Surrogate-model predictions

## wurtzite AlN (P63mc), O_i–Mn_Al
ML-estimated hybrid DFT (HSE06) results
Eb for neutral pair from neutral constituents (energy released on pairing): 0.86 eV

## cubic BAs (F-43m), Sr_B–Na_B
surrogate hybrid DFT (HSE06) results
Eb for Na_B^{0} + Sr_B^{+} -> (Na_B-Sr_B)^{+} (energy released on pairing): 1.28 eV

## HfO2 (Pca21), Ta on Hf's site next to Ti on Hf's site
ML-hybrid DFT (HSE06) results
Eb for Ta_Hf^{2-} + Ti_Hf^{2-} -> (Ta_Hf-Ti_Hf)^{4-} (energy released on pairing): -0.21 eV

## c-In2O3, Ni_i–Zn_In
ML-predicted hybrid DFT (HSE06) results
Eb for Zn_In^{0} + Ni_i^{2+} -> (Zn_In-Ni_i)^{2+} (energy released on pairing): 0.78 eV

## 4H-SiC, substitutional vanadium impurity at the C site complexed with a substitutional Be impurity at the Si site
estimated hybrid DFT (HSE06) results
Eb for Be_Si^{-} + vanadium_C^{+} -> (Be_Si-vanadium_C)^{0} (energy released on pairing): 2.69 eV

## tetragonal SrTiO3 (I4/mcm), interstitial H next to interstitial Ni
ML-predicted hybrid DFT (HSE06) results
Eb for H_i^{+} + Ni_i^{+} -> (H_i-Ni_i)^{2+} (energy released on pairing): -0.03 eV

## alpha-Al2O3 (R-3c), Si_Al–In_Al
ML-predicted hybrid DFT (HSE06) results
Eb for In_Al^{0} + Si_Al^{+} -> (In_Al-Si_Al)^{+} (energy released on pairing): 0.09 eV

## zinc-blende SiGe (F-43m), Co on Si's site next to interstitial N, an ordered alloy
ML-estimated hybrid DFT (HSE06) results
Eb for Fermi energy at mid-gap (energy released on pairing): 0.76 eV